| crystal | symmetry | case | theory | remark | result |
|---|---|---|---|---|---|
| non-crystalline Ge$_{54}$Sb$_{19}$S$_{27}$ | - | - | ML-r2SCAN+rVV10 | a learned potential made the glass | formation energy 0.00 eV/atom |
| amorphous Ta72Bi23Al5 oxide | - | - | ML-r2SCAN+rVV10 | a learned potential made the glass | density 7.76 g/cm³ |
| RuIr$_4$Ga$_5$ | P4/mmm, No. 123 | - | ML-r2SCAN | - | bulk modulus 245 GPa |
| SmBr$_2$F | R3m, No. 160 | - | ML-r2SCAN | without LO-TO splitting | top optical phonon 347 cm-1 |
| PbVCl$_6$ | Fdd2, No. 43 | (110)-oriented surface | ML-RPBE | - | adsorption energy of CO by RPBE -0.07 eV |
| Pd$_8$Ga$_2$Te | C2/m, No. 12 | - | ML-r2SCAN | - | shear modulus 32.1 GPa |
| In$_{0.0625}$Al$_{0.6875}$Ga$_{0.25}$Sb–Hg$_{0.375}$Zn$_{0.625}$Te heterointerface (substrate: AlSb(001)) | - | - | ML-HSE06 + SOC | this method failed a lab check | hole barrier from the first layer into the second 0.14 eV |
| Ca3Ni4Cu4 | I-43m | neutral Ni vacancy, Ni-rich | ML-r2SCAN | - | defect formation energy 0.93 eV |
| rhombohedral ZnPtF$_6$ (01$\bar{1}$2)/cubic ScPtSb (110) heterojunction | - | - | ML-r2SCAN+rVV10 with HSE06 band edges | - | valence offset (film less substrate) -3.45 eV |
| Ti3TaN2 | P21/m | - | ML-r2SCAN | - | estimated band gap 0.00 eV |
| CoTiO$_2$ | R$\bar{3}$m, No. 166 | neutral missing oxygen atom, under oxygen-rich conditions | ML-r2SCAN | - | defect formation energy 5.00 eV |
| RbNaMo$_2$O$_4$ | R$\bar{3}$m, No. 166 | - | ML-r2SCAN+U | - | mean electron mass 1.66 m_e |
| Ba$_2$Rh$_3$O$_8$ | C2/m, No. 12 | - | ML-r2SCAN | - | estimated band gap 0.11 eV |
| Zr$_{15}$WO$_{32}$ | P1, No. 1 | (101)-oriented surface | ML-r2SCAN | - | ionization energy 4.21 eV |
| FeCd3Te4 | P-4m2 | Ge on Te's site, in the growth that favours it most | ML-r2SCAN+rVV10 with HSE06 band edges | further charges may be stable | formation energy with Fermi level in mid gap 1.90 eV |
| Bi2Te2Se | R-3m | Ga on Se's site | ML-r2SCAN+rVV10 with HSE06 band edges | further charges may be stable | transition level above valence band (+1/0) 0.49 eV |
| Fm-3m SrSe(100) on F-43m BP(100) | - | - | ML-r2SCAN+rVV10 with HSE06 band edges | - | valence offset (film less substrate) -1.23 eV |
| ZnMn | P4/mmm, No. 123 | (100)-oriented surface | ML-r2SCAN | - | surface energy 1.53 J/m2 |
| Ca3Ga2GeSi | Imm2 | (130) surface | ML-BEEF-vdW, on RPBE's structures | - | adsorption energy of O by BEEF-vdW -1.71 eV |
| Ca6Mn14Al35Pt5 | P4/mbm | - | ML-r2SCAN | - | estimated band gap 0.00 eV |
| Sr$_3$Zr$_4$Co$_2$Rh$_3$O$_{18}$ | Cmm2, No. 35 | - | ML-HSE06 | - | estimated band gap 1.22 eV |
| I-4 Cu2ZnGeTe4(001) on R-3m Bi2Te3(0001) | - | - | ML-r2SCAN+rVV10 with HSE06 band edges | - | valence offset (film less substrate) 0.62 eV |
| Ta$_3$Ga$_3$PdPt$_2$O$_{18}$ | P$\bar{4}$m2, No. 115 | - | ML-r2SCAN | - | static permittivity 21.5 |
| WTe2 | P63/mmc | P on Te's site, in the growth that favours it most | ML-r2SCAN+rVV10 with HSE06 band edges | further charges may be stable | formation energy with Fermi level in mid gap 0.76 eV |